crystal	symmetry	functional	vibrational free energy at 298 K [meV per atom]
CoLa2SrO6	P21/c	ML-r²SCAN	23
BaLaAgSe3	Pnma	ML-r²SCAN+rVV10	-54
Ni3CuNb8S20	C2/m	ML-r²SCAN+rVV10	7
LaCrAl5	P4/mmm	ML-r²SCAN	-2
Mn4Te	Pm-3m	ML-r²SCAN	-34
Ni4B2S6O25	P-3	ML-r²SCAN+U	82
GaV6Sr4BrO20	I23	ML-r²SCAN	36
YBF8	P21/m	ML-r²SCAN	30